{"formula": "amorphous Si87Pd13 oxide", "xc": "ML-r2SCAN+rVV10", "remark": "a learned potential made the glass", "average coordination number of the cations": 4.06}
{"formula": "amorphous Si–Ta–O–N (33 at.% Si, 5.8 at.% Ta, 22 at.% O and 39.1 at.% N)", "xc": "ML-r2SCAN+rVV10", "remark": "a learned potential made the glass", "average coordination number of the cations": 4.20}